Learned estimates of DFT results for materials that may not exist

Mn2Sb6Ga (Fmmm) by ML-r2SCAN meta-GGA => Debye temp. 217 K
ordered Ba0.5Ca0.5Sc2Se4 (I4mm, tetragonal) by ML-r2SCAN shifted to the HSE06 gap => ideal solar cell efficiency for a 0.5 μm thick absorber with direct absorption only 14.0 %
Sr5Ge2Si (Pbam) by ML-r2SCAN meta-GGA => imaginary relative permittivity (2nk) at 633 nm 14.8
YMgPd4Ga2 (R-3m, rhombohedral) by ML-r2SCAN meta-GGA => volume-normalized absorption cross section of a small nanosphere in water (700–1350 nm) 3.84 μm²/μm³
FeCo3Ge (P213, cubic) by ML-r2SCAN meta-GGA => ħω_p (intraband, unscreened) 4.01 eV
Mg2VRe2SbO14 (P1, triclinic) by ML-r2SCAN+U+rVV10 => total magnetic moment per atom 0.000 Bohr magnetons per atom
Sr(BrO3)2·H2O (C2/c, monoclinic) by ML-r2SCAN0 => theoretical density 3.64 g cm⁻³
Nb4N5–InP(110) interface by ML-r2SCAN with HSE06 band edges (remark: this method failed a lab check) => hole Schottky barrier 1.05 eV
LiBaSmGe3O9 (P212121, orthorhombic) by ML-r2SCAN meta-GGA => valence band DOS mass 13.0 m_e
SrPd(SO4)2 (R-3, rhombohedral) by ML-HSE06 hybrid DFT => sub-gap reflectivity R 0.075
MgCuIrSn (Pmm2, orthorhombic) by ML-r2SCAN meta-GGA => Poisson's ratio ν 0.349
Al16Th7NS8 (P-1) by ML-HSE06 hybrid DFT => cell volume per atom 20.6 A^3/atom
BaCa2Ag3 (P4/mmm, tetragonal) by ML-r2SCAN meta-GGA => ε″ (interband, 1.5 eV) 6.3
CuNiGa2 (Cmcm, orthorhombic) by ML-r2SCAN meta-GGA => reflectivity (633 nm) 52.7 %
Ba6Hf3Cd3As2O2 (P1) by ML-r2SCAN+rVV10 => Pugh ratio (K/G) 2.02
SrAlAg4H6Pb10O3 (R3, rhombohedral) by ML-r2SCAN+rVV10 => universal anisotropy index (5G_V/G_R + K_V/K_R − 6) 0.88